Estimated by a model fitted to DFT

Compound; Case; Theory; Remark; Transition level above valence band (-2/-3) [eV]
polar orthorhombic HfO2; nearest-neighbor pair of W on the Hf site and Mg replacing a Hf atom; surrogate HSE06; shallow levels aren't counted; 5.12